Surrogate-model predictions for real and hypothetical materials:

Calculations on Zr and Ge on each other's sites in LaZr2Sc3Co3Ge5 in R-3m (charge: 0) with ML-DFT (r2SCAN) yield an E_f (close antisite pair) of 2.61 eV.

With ML-DFT (r2SCAN), we obtain for Rh and Nb on each other's sites in NbRh3 in Pm-3m (charge: 0) an E_f (close antisite pair) of 2.90 eV.

Calculations on B and Si on each other's sites in Sc5Si3B in P63/mcm (charge: 0) with ML-DFT (r2SCAN) yield an E_f (close antisite pair) of 1.45 eV.

With ML-DFT (r2SCAN), we obtain for the La_Si–Si_La double antisite in CuF2La2O7Si2 in Pnma, orthorhombic (charge: 0) an E_f (close antisite pair) of 5.02 eV.

Calculations on the Ir_Te–Te_Ir double antisite in Ir2Te2Y in I4/mmm, tetragonal (charge: 0) with ML-DFT (r2SCAN) yield an E_f (close antisite pair) of 2.55 eV.

Calculations on the U_Sc–Sc_U double antisite in S6ScSr2U in P21/c, monoclinic (charge: 0) with ML-r²SCAN+rVV10 yield an E_f (close antisite pair) of 0.58 eV.

With ML-DFT (r2SCAN), we obtain for the Pd_Zr–Zr_Pd double antisite in O3Pd4Zr9 in P63/mmc, hexagonal (charge: 0) an E_f (close antisite pair) of 1.70 eV.

Calculations on Cu and Hf on each other's sites in Hf4CuSb in P4/mcc (charge: 0) with ML-DFT (r2SCAN) yield an E_f (close antisite pair) of 2.28 eV.

With ML-DFT (r2SCAN), we obtain for the Ca_Sr–Sr_Ca double antisite in CaIr2O6S2Sr4 in P-4m2, tetragonal (charge: 0) an E_f (close antisite pair) of 0.01 eV.

With ML-DFT (r2SCAN), we obtain for the Si_Pd–Pd_Si double antisite in Pd2Si2Y in I4/mmm, tetragonal (charge: 0) an E_f (close antisite pair) of 1.74 eV.

Calculations on the In_Pt–Pt_In double antisite in Ba2InPt2 in C2/c, monoclinic (charge: 0) with ML-DFT (r2SCAN) yield an E_f (close antisite pair) of 1.27 eV.

Calculations on the Hf_Mg–Mg_Hf double antisite in Al5HfMg2 in Pbam, orthorhombic (charge: 0) with ML-DFT (r2SCAN) yield an E_f (close antisite pair) of 0.34 eV.

With ML-DFT (r2SCAN), we obtain for the Ga_Se–Se_Ga double antisite in GaNSe3 in Pm-3m, cubic (charge: 0) an E_f (close antisite pair) of 1.57 eV.

Calculations on the In_Mn–Mn_In double antisite in In6Mn in Cmcm, orthorhombic (charge: 0) with ML-DFT (r2SCAN) yield an E_f (close antisite pair) of 0.91 eV.

With ML-DFT (r2SCAN), we obtain for Mn and Sn on each other's sites in ZrMnSn2 in Pbam (charge: 0) an E_f (close antisite pair) of 1.51 eV.

With ML-DFT (r2SCAN), we obtain for the Co_Al–Al_Co double antisite in Al2CoS4 in Imma, orthorhombic (charge: 0) an E_f (close antisite pair) of 0.33 eV.

With ML-DFT (r2SCAN), we obtain for the Al_B–B_Al double antisite in AlBN2 in Pmc21, orthorhombic (charge: 0) an E_f (close antisite pair) of 0.05 eV.

Calculations on the Tl_Si–Si_Tl double antisite in Ac3Al2O10SiTl in C2/c, monoclinic (charge: 0) with ML-r²SCAN+U yield an E_f (close antisite pair) of 3.51 eV.

With ML-DFT (r2SCAN), we obtain for the Si_Sn–Sn_Si double antisite in Cd2P4SiSn in I-4, tetragonal (charge: 0) an E_f (close antisite pair) of 0.11 eV.

With ML-DFT (r2SCAN), we obtain for the O_S–S_O double antisite in Ba2OS in R-3m, rhombohedral (charge: 0) an E_f (close antisite pair) of 1.89 eV.

Calculations on V and Sc on each other's sites in ScVF6 in Fm-3m (charge: 0) with ML-DFT (r2SCAN) yield an E_f (close antisite pair) of 1.11 eV.

With ML-DFT (r2SCAN), we obtain for Pd and Y on each other's sites in YPd2 in Cmcm (charge: 0) an E_f (close antisite pair) of 2.52 eV.

Calculations on the Si_Lu–Lu_Si double antisite in Lu2O7Si2 in P41212, tetragonal (charge: 0) with ML-DFT (r2SCAN) yield an E_f (close antisite pair) of 5.17 eV.

With ML-DFT (r2SCAN), we obtain for the La_Cd–Cd_La double antisite in AsCdLaTe in P-3m1, trigonal (charge: 0) an E_f (close antisite pair) of 2.05 eV.